Values estimated by a neural network for real and hypothetical materials (not first-principles results)

Nb2AlC on a Ge(001) substrate by ML-r²SCAN => interface energy E_int 0.61 J m-2
TiAl on a SiGe(110) substrate by ML-r²SCAN => interface energy E_int 0.36 J m-2
VB on Ga2AsSb(110) by ML-r²SCAN => interface energy E_int 2.00 J m-2
AuCu on a GaN(000-1) substrate by ML-r²SCAN => interface energy E_int 1.39 J m-2
TiNi2Ga on a 4H-SiC(0001) substrate by ML-r²SCAN => interface energy E_int 1.73 J m-2
YZn12 on a ZnO(0001) substrate by ML-r²SCAN => interface energy E_int -0.19 J m-2
ReSi on β-Ga2O3(100) by ML-r²SCAN => interface energy E_int 0.56 J m-2
Ru2Si on an AlGaAs2(001) substrate by ML-r²SCAN => interface energy E_int 1.13 J m-2